Approximate values from a learned model for materials that may not exist:

When V6W2Al (space group C2/m) is calculated with ML-DFT-r2SCAN, the reflectance (633 nm) is 58.7 %.
We ran ML-r2SCAN+rVV10 shifted to the HSE06 gap on Zr3Tl2Te6Cl6 (space group C2/c, #15) and found that its efficiency of an ideal solar cell 0.5 μm thick by direct absorption is 24.2 %.
We ran ML-DFT-r2SCAN on Zn2PdF8 (space group C2/m) and found that its distance to the next valence band is 0.139 eV.
When BiIn2VO6 (space group R3) is calculated with ML-r2SCAN+U, the highest longitudinal phonon frequency at gamma is 616 cm-1.
When S on the Cl site (SCl) in FePaCl8 (space group I-4, #82) is calculated with ML-r2SCAN+rVV10, against HSE06's band edges, the defect's deepest level, from the nearer band edge is 1.55 eV.
We ran ML-r2SCAN and HSE06 on Mg3AsN (space group Imma, #74) and found that its refractive index is 2.85.
We ran ML-DFT-r2SCAN on Ti6V17Si16B4Mo3 (space group Amm2, #38) and found that its magnetisation is 0.017 T.
We ran ML-DFT-r2SCAN on Sc4Mg3Zr (space group P4/mmm, #123) and found that its longitudinal sound speed is 5.65 km/s.
We ran ML-r2SCAN+rVV10 on a film of cubic ScN(100) on tetragonal SnO2(110), coincidence cell 2 and found that its interface dipole is -2.01 eV.
We ran ML-DFT-HSE06 on the (100) surface of Sr6YGaSe3S6 (space group Cmc21) (from the bulk band edges) and found that its electron affinity is 2.26 eV.
We ran ML-DFT-r2SCAN on TiIr2 (space group Cmmm) and found that its interband ε2 (2 eV) is 33.1.
We ran ML-DFT-HSE06 on BeMn3O7 (space group R-3) and found that its predicted least direct gap is 3.45 eV.
We ran ML-DFT-r2SCAN on NpNbO4 (10-1) (space group C2/c, #15) and found that its predicted gap at face is 0.84 eV.
We ran ML-DFT-r2SCAN on SrPt2Ge2 (space group C2/m) and found that its mean sound speed is 2.06 km/s.
We ran ML-DFT-r2SCAN on Ca3Lu4O9 (space group R3, #146) and found that its largest shear thickness coupling k2 is 1.9 %.
We ran ML-r2SCAN with HSE06 band edges on a H interstitial defect (H(i)) in Ag2ZnIn2S5 (space group Cm, #8) (at the allowed chemical potentials that minimize its formation energy) (remark: further charges may be stable) and found that its formation energy with Fermi level at valence band top (charge 0) is 1.53 eV.
When Ca2Ta2In4O13 (space group C2/c, #15) is calculated with ML-r2SCAN shifted to the HSE06 gap, the onset of direct absorption at 10 per μm is 5.11 eV.
When LaMgGa2 (space group P4/mmm, #123) is calculated with ML-DFT-r2SCAN, the elastic constant (C12) is 34 GPa.
We ran ML-DFT-r2SCAN on RaAcO(AsO4) (space group C2/m, #12) and found that its cohesive energy is 5.44 eV/atom.
When YPt6Ga2 (space group P4/mmm, #123) is calculated with ML-DFT-r2SCAN, the resistivity times mean free path along best axis is 15.2 ×10⁻¹⁶ Ω m².
When BaBeSiSe4 (space group Ama2, #40) is calculated with ML-r2SCAN+rVV10, the predicted least direct gap is 2.76 eV.
When Sr2ZnPAs (space group P21/m, #11) is calculated with ML-r2SCAN+rVV10, the isochoric specific heat at 298 K is 0.341 J/(g K).
We ran ML-DFT-r2SCAN on Sr3Hf6Sn4Pt10 (space group P2/m, #10) and found that its density is 12.7 g/cm³.
We ran ML-DFT-r2SCAN on NaSr3Zn3(BO3)3F4 (space group R3m, #160) and found that its elastic constant (C11) is 154 GPa.